Machine-learning estimates, not calculations

At the estimated DFT-HSE06 level, the complex formed by As replacing O and Re replacing Hf in monoclinic hafnium dioxide shows a binding energy (positive if they attract) (As_O(-1) + Re_Hf(-2) → As_O–Re_Hf(-3)) of 0.61 eV.
At the estimated DFT-HSE06 level, Ca on Al's site next to Fe on Al's site in α-Al2O3 (R-3c) shows a binding energy (positive if they attract) (Ca_Al(-1) + Fe_Al(-1) → Ca_Al–Fe_Al(-2)) of -0.31 eV.
According to ML-predicted DFT-HSE06, the complex formed by Si replacing Zr and a vanadium interstitial defect in monoclinic zirconium oxide (P21/c, monoclinic) has a binding energy (positive if they attract) (between neutral defects) of 1.18 eV.
According to surrogate DFT-HSE06, the complex formed by P replacing La and W replacing La in hexagonal lanthanum(III) oxide has a binding energy (positive if they attract) (P_La(+2) + W_La(+3) → P_La–W_La(+5)) of 0.34 eV.
According to ML-estimated DFT-HSE06, the complex formed by substitutional Au and substitutional Pt in diamond cubic elemental silicon (Fd-3m, cubic) has a binding energy (positive if they attract) (between neutral defects) of 1.48 eV.
According to ML-DFT-HSE06, the complex formed by Zn replacing Sc and Zr replacing Sc in C-type scandium(III) oxide has a binding energy (positive if they attract) (Zn_Sc(-1) + Zr_Sc(-1) → Zn_Sc–Zr_Sc(-2)) of 0.33 eV.
At the ML-DFT-HSE06 level, Cl on As's site next to a vacancy of Ga in zinc-blende GaAs (F-43m) shows a binding energy (positive if they attract) (between neutral defects) of 3.54 eV.
According to ML-estimated DFT-HSE06, the complex formed by a Hf-on-Zr antisite defect and Sr replacing Hf in HfZrO4 (hafnium zirconate) (Pc, monoclinic) (ordered alloy structure) has a binding energy (positive if they attract) (between neutral defects) of 0.12 eV.
According to ML-DFT-HSE06, the complex formed by Ti replacing Sn and a F interstitial defect in rutile stannic oxide has a binding energy (positive if they attract) (Ti_Sn(0) + F_i(0) → Ti_Sn–F_i(0)) of 0.55 eV.
At the surrogate DFT-HSE06 level, the complex formed by Si replacing Mo and a Ni interstitial defect in molybdenite (molybdenum(IV) sulfide) (P63/mmc, hexagonal) shows a binding energy (positive if they attract) (Fermi level at the conduction band's bottom) of 0.66 eV.
At the estimated DFT-HSE06 level, the complex formed by Ca replacing Ga and Mg replacing Ga in beta-gallia shows a binding energy (positive if they attract) (Ca_Ga(+1) + Mg_Ga(0) → Ca_Ga–Mg_Ga(+1)) of 0.72 eV.
According to estimated DFT-HSE06, Sn on Ca's site next to Ti on Ca's site in CaF2 (Fm-3m) has a binding energy (positive if they attract) (between neutral defects) of 0.58 eV.
According to ML-estimated DFT-HSE06, the complex formed by a Li interstitial defect and a Li interstitial defect in alpha-quartz silicon dioxide (P3221, trigonal) has a binding energy (positive if they attract) (Li_i(-1) + Li_i(+1) → Li_i–Li_i(0)) of 2.42 eV.
At the ML-predicted DFT-HSE06 level, the complex formed by Sc replacing Ga and a vanadium interstitial defect in wurtzite gallium(III) nitride (P63mc, hexagonal) shows a binding energy (positive if they attract) (between neutral defects) of 0.49 eV.
According to ML-DFT-HSE06, C on O's site next to Y on Zr's site in ZrSiO4 (I41/amd) has a binding energy (positive if they attract) (Fermi level at mid-gap) of 0.14 eV.
According to estimated DFT-HSE06, Mo on La's site next to interstitial H in rhombohedral LaAlO3 (R-3c) has a binding energy (positive if they attract) (between neutral defects) of 1.9 eV.
According to surrogate DFT-HSE06, interstitial K next to interstitial Na in diamond-cubic Ge (Fd-3m) has a binding energy (positive if they attract) (between neutral defects) of 0.04 eV.
According to ML-estimated DFT-HSE06, Mn on Al's site next to Mn on Al's site in wurtzite AlN (P63mc) has a binding energy (positive if they attract) (Mn_Al(0) + Mn_Al(0) → Mn_Al–Mn_Al(0)) of 0.52 eV.
According to surrogate DFT-HSE06, the complex formed by W replacing C and a Si vacancy in 4H-carborundum (P63mc, hexagonal) has a binding energy (positive if they attract) (Fermi level at the conduction band's bottom) of 5.42 eV.
According to surrogate DFT-HSE06, the complex formed by Cl replacing O and Te replacing O in C-type yttrium(III) oxide has a binding energy (positive if they attract) (between neutral defects) of 0.58 eV.
According to estimated DFT-HSE06, the complex formed by P replacing In and a Li interstitial defect in c-indium sesquioxide has a binding energy (positive if they attract) (between neutral defects) of 0.6 eV.
At the estimated DFT-HSE06 level, the complex formed by As replacing Si and Pd replacing Ge in zinc-blende SiGe (ordered alloy structure) shows a binding energy (positive if they attract) (As_Si(+1) + Pd_Ge(0) → As_Si–Pd_Ge(+1)) of 0.42 eV.
According to ML-predicted DFT-HSE06, the complex formed by substitutional Be and substitutional Y in diamond (carbon) has a binding energy (positive if they attract) (Be_C(0) + Y_C(+1) → Be_C–Y_C(+1)) of 6.28 eV.
According to ML-DFT-HSE06, C on O's site next to Lu on Ge's site in α-quartz GeO2 (P3121) has a binding energy (positive if they attract) (C_O(0) + Lu_Ge(-1) → C_O–Lu_Ge(-1)) of -0.32 eV.
According to estimated DFT-HSE06, the complex formed by Al replacing Zn and Ti replacing Zn in wurtzite zinc(II) oxide has a binding energy (positive if they attract) (between neutral defects) of -0.54 eV.
According to ML-predicted DFT-HSE06, the complex formed by Ga replacing S and Sr replacing W in 2H-tungsten disulphide (P63/mmc, hexagonal) has a binding energy (positive if they attract) (Ga_S(0) + Sr_W(-1) → Ga_S–Sr_W(-1)) of 1.13 eV.
According to estimated DFT-HSE06, the complex formed by Cd replacing B and Ga replacing B in h-boron nitride (P63/mmc, hexagonal) has a binding energy (positive if they attract) (Cd_B(-1) + Ga_B(0) → Cd_B–Ga_B(-1)) of -0.13 eV.
At the surrogate DFT-HSE06 level, the complex formed by Na replacing In and a K interstitial defect in zinc-blende indium(III) phosphide (F-43m, cubic) shows a binding energy (positive if they attract) (Na_In(-1) + K_i(+1) → Na_In–K_i(0)) of 0.62 eV.
According to estimated DFT-HSE06, the complex formed by Si replacing O and Ta replacing Zn in InGaZnO4 (indium gallium zinc oxide) (P2/m, monoclinic) (ordered alloy structure) has a binding energy (positive if they attract) (Si_O(+5) + Ta_Zn(+3) → Si_O–Ta_Zn(+8)) of -2.99 eV.
At the surrogate DFT-HSE06 level, the complex formed by Cu replacing Zn and Ti replacing Zn in sphalerite zinc(II) selenide shows a binding energy (positive if they attract) (Cu_Zn(-1) + Ti_Zn(0) → Cu_Zn–Ti_Zn(-1)) of 0.08 eV.